Neural-network predictions for materials that may not exist:

Formula & Space group & Method & Remark & Result \\
\hline
HfNiAm2As2 & I4mm & ML-r2SCAN & - & shear modulus 47.7 GPa \\
amorphous Ni76Ba24 oxynitride with 48% N & - & ML-r2SCAN & a learned potential made the glass & static dielectric constant 14.7 \\
Mg2NiO4 (0 0 1) & P4122, No. 91 & ML-r2SCAN & - & ionization energy 5.68 eV \\
β-Ga2O3(-201)–Nb3Sb interface & - & ML-r2SCAN & - & interface energy -0.86 J/m² \\